These calculated values have been blurred a little, so none is exact.

The segregation energy (from the interior of Si0.5Ge0.5) for Na as an interstitial at the interface of Si0.5Ge0.5 on Si(001) (1.69×10¹⁴ per cm²) (remark: the alloy is an ordered stand-in), according to approximate hybrid DFT (HSE06), is 0.04 eV.
At the approximate DFT (r2SCAN) level, the vacancy formation energy for Cu migration by the vacancy mechanism in Au (Fm-3m, fcc, on Au's site, paired with a vacancy of Au) is about 0.40 eV.
Entry for a pair made of a substitutional nitrogen impurity at the oxygen site and a substitutional yttrium impurity at the aluminum site in α-Al$_{2}$O$_{3}$: approximate DFT (r2SCAN) lowest energy found relative to the nearest pair (charge -1, 3.56 Å apart) = about -0.3 eV.
The segregation energy (from the interior of In0.5Ga0.5P) for Fe substituting for Al, Ga or In at the In$_{0.5}$Al$_{0.5}$P/In$_{0.5}$Ga$_{0.5}$P(001) interface (1.55·10¹⁴ at./cm²), according to approximate DFT (r2SCAN), is about -0.02 eV.
We consider the 1L-WSi$_{2}$N$_{4}$/Re(0001) interface, for which the approximate r²SCAN+rVV10 unrelaxed work of separation is about 0.10 J/m².
The metastable transition level below conduction band (0/-1) that approximate hybrid DFT (HSE06) assigns to a pair made of a substitutional gallium impurity at the aluminum site and copper at an interstitial site in α-Al$_{2}$O$_{3}$ (R$\bar{3}$c, rhombohedral) (remark: the host may rearrange around Ga_Al–Cu_i(-1)) is about 2.1 eV.
